Properties predicted by machine learning for possibly hypothetical materials

Calculations on AlCdGeAs3 (space group Cm) with ML-r2SCAN+rVV10 yield a bulk modulus of 68 GPa. Calculations on SrMnCoGe2 (strontium manganese cobalt germanide) (space group I-4m2) with ML-r²SCAN yield a bulk modulus of 65 GPa. Calculations on Ca6Sb6Te14Se7 (space group Fmmm) with ML-r²SCAN yield a bulk modulus of 29.2 GPa. With ML-r²SCAN, we obtain for Zr2Rh3Si5 (zirconium rhodium silicide) (space group Ibam) a bulk modulus of 184 GPa. With ML-LDA, we obtain for Ta4CoSi (space group P4/nbm) a bulk modulus of 247 GPa. With ML-r²SCAN, we obtain for Sc2Pd3Cu2 (space group C2/m) a bulk modulus of 133 GPa. Calculations on TaNb2SnC2 (space group P-31m) with ML-r²SCAN yield a bulk modulus of 194 GPa. With ML-r²SCAN, we obtain for CaGa2S4 (space group R-3m) a bulk modulus of 30.6 GPa. Calculations on Ru2Te4Cl (space group Cmcm) with ML-r2SCAN+rVV10 yield a bulk modulus of 56 GPa. With ML-r²SCAN, we obtain for Zr4Mn3Fe3Br2 (zirconium manganese iron bromide) (space group P-6m2) a bulk modulus of 77 GPa. With ML-r²SCAN, we obtain for Sr3Cu2Si4 (strontium copper silicide) (space group C2/m) a bulk modulus of 63 GPa. Calculations on CuB5S8 (space group P-42m) with ML-r2SCAN+rVV10 yield a bulk modulus of 108 GPa. With ML-r2SCAN+U, we obtain for BeAl2TiO6 (beryllium aluminum titanium oxide) (space group P21/c) a bulk modulus of 226 GPa. Calculations on intermetallic Mn15Ir16Zn (space group R3) with ML-r²SCAN yield a bulk modulus of 215 GPa. With ML-r²SCAN, we obtain for ZnHfF6 (space group R-3) a bulk modulus of 15.2 GPa. With ML-r²SCAN, we obtain for TaNb2MoC4 (tantalum niobium molybdenum carbide) (space group R-3m) a bulk modulus of 324 GPa. Calculations on Ba3V8Si23Au6 (space group C2/m) with ML-r²SCAN yield a bulk modulus of 117 GPa. Calculations on SbAs2AuS3O3 (space group Pccn) with ML-r2SCAN+rVV10 yield a bulk modulus of 18.8 GPa. With ML-r²SCAN, we obtain for Ca2ScRhO6 (space group P21/c) a bulk modulus of 168 GPa. Calculations on intermetallic La3Ag3Au2 (space group P-62m) with ML-r²SCAN yield a bulk modulus of 66 GPa. With ML-r²SCAN, we obtain for InBeBaCuF6 (space group P-3m1) a bulk modulus of 49.3 GPa. Calculations on TaSbPd6 (space group P4/mmm) with ML-r²SCAN yield a bulk modulus of 184 GPa. Calculations on SrMg2Pd (space group Cmcm) with ML-r²SCAN yield a bulk modulus of 38.3 GPa. Calculations on Y6MnSb2 (yttrium manganese antimonide) (space group P-62m) with ML-r2SCAN+rVV10 yield a bulk modulus of 61 GPa. With ML-r2SCAN+rVV10, we obtain for ZnBeS2 (zinc beryllium sulfide) (space group I-42d) a bulk modulus of 90 GPa. With ML-r²SCAN, we obtain for CaCr2S4 (calcium chromium sulfide) (space group Imma) a bulk modulus of 75 GPa. Calculations on FeTiB2O6 (space group P-31c) with ML-r2SCAN+U yield a bulk modulus of 169 GPa. With ML-r²SCAN, we obtain for intermetallic Ba4NiZn3 (space group Pmm2) a bulk modulus of 19.3 GPa. Calculations on Pd2SrGeSb (space group P3m1) with ML-r²SCAN yield a bulk modulus of 75 GPa. Calculations on LiAlAsO5H (space group P1) with ML-r²SCAN yield a bulk modulus of 106 GPa. With ML-r2SCAN+U, we obtain for SrLa2CoO6 (strontium lanthanum cobalt oxide) (space group P21/c) a bulk modulus of 130 GPa. Calculations on intermetallic Ti4Mn3Ru (space group Pmmm) with ML-r²SCAN yield a bulk modulus of 117 GPa.